Machine-learning estimates, not calculations

Within estimated HSE06, Li substituting for Hf beside F on the O site in monoclinic HfO2 is found to have a complex binding energy for total charge -2 of 1.43 eV.
Within ML-predicted HSE06, the first-neighbour pair formed by W occupying one Ga site and substitutional Re on the Ga site in wurtzite GaN is found to have a binding energy, neutral complex from neutral partners of 1 eV.
A nearest-neighbor pair of an extra, interstitial H atom and W substituting for Ga in cubic GaAs was studied in ML-HSE06, where its binding energy for all-neutral constituents equals 1.7 eV.
Within ML-predicted HSE06, a complex of Al on the Si site and a Mn_i interstitial in c-Si is found to have a binding energy (positive if they attract) (Fermi level at the conduction band's bottom) of 0.55 eV.
Within estimated HSE06, the Be_Si-P_Si pair in α-quartz SiO2 [P3221] is found to have a pair binding energy (Be_Si(-2) + P_Si(+1) → Be_Si–P_Si(-1)) of 2.49 eV.
Within ML-estimated HSE06, the Al_Ti-I_O complex in anatase TiO2 [I41/amd] is found to have a binding energy for Al_Ti(0) + I_O(+5) → Al_Ti–I_O(+5) of 1.19 eV.
Within ML-estimated HSE06, one Zr atom in place of a host Al atom paired with the Mn-on-Al substitution at nearest-neighbour distance in wurtzite AlN [P63mc] is found to have an association energy for Mn_Al(+1) + Zr_Al(+1) → Mn_Al–Zr_Al(+2) of -0.34 eV.
Within ML-HSE06, Mg substituting for Mo and interstitial C on neighbouring sites in 2H-MoS2 [P63/mmc] is found to have a reaction energy gain for Mg_Mo(-1) + C_i(+2) → Mg_Mo–C_i(+1) of 2.32 eV.
Within estimated HSE06, a complex of W in place of one Al atom and an O_i interstitial in α-Al2O3 is found to have a binding energy of the neutral pair of 3.28 eV.
An extra F atom between lattice sites adjacent to the Y_B substitutional defect in cubic BN was studied in surrogate HSE06, where its neutral binding energy equals 1.46 eV.
Within ML-predicted HSE06, a nearest-neighbor pair of a phosphorus atom occupying an oxygen site and gallium substituting for zinc in InGaZnO4 [P2/m] (an ordered alloy) is found to have a complex binding energy for total charge 0 of 0.87 eV.
Within ML-predicted HSE06, the first-neighbour pair formed by As substituting for In and a single Ga atom replacing P in ZB InP is found to have a binding energy (positive if they attract) (As_In(+1) + Ga_P(0) → As_In–Ga_P(+1)) of 1.45 eV.